Surrogate-model predictions

When the Pd (001)/molybdenum disilicide-structured MoSi2 (110) interface is calculated with ML-estimated r2SCAN+rVV10 (remark: this method has passed no lab check, and failed one on pairs that react), the work of separation is 4.25 J/m².
We ran ML-estimated r2SCAN+rVV10 on the tetragonal AlGaAs2 (100) [zincblende (110)]/cubic Li2Te (111) interface and found that its work of separation is 0.45 J/m².
When the B2 PrMg (111)/tetragonal TaO2 (101) interface is calculated with ML-estimated r2SCAN+rVV10, the work of separation is 2.39 J/m².
When the orthorhombic PtSi (101)/tetragonal CuAu (110) interface is calculated with ML-estimated r2SCAN+rVV10, the work of separation is 2.77 J/m².
When the Y (0001)/rock salt-structured NbN (110) interface is calculated with ML-estimated r2SCAN+rVV10 (remark: this method has passed no lab check, and failed one on pairs that react), the work of separation is 3.86 J/m².
When Pm-3m ErMg(110) on P4/mbm Hf3Si2(100) is calculated with ML-estimated r2SCAN+rVV10, the work of separation is 2.82 J/m².
When the CsCl-type LiTl (111)/tetragonal NbP (001) interface is calculated with ML-estimated r2SCAN+rVV10, the work of separation is 2.41 J/m².
We ran ML-estimated r2SCAN+rVV10 on the rhombohedral CuAlO2 (01-12)/cubic CsCl (110) interface and found that its work of separation is 0.62 J/m².